Q: What does ML-DFT (r2SCAN) give for Sr₃LuO₆ in Cmc2₁, orthorhombic?
A: The elastic stiffness constant C11 is 133 GPa.